Surrogate-model predictions

According to estimated HSE06, the P_Si-V_Si pair in 4H-SiC has a binding energy (positive if they attract) (P_Si(+1) + v_Si(-2) → P_Si–v_Si(-1)) of 1.23 eV.
According to surrogate HSE06, a defect pair of a substitutional strontium impurity at the zirconium site and interstitial vanadium in baddeleyite (zirconium dioxide) has a binding energy (positive if they attract) (Sr_Zr(-2) + vanadium_i(+3) → Sr_Zr–vanadium_i(+1)) of 1.67 eV.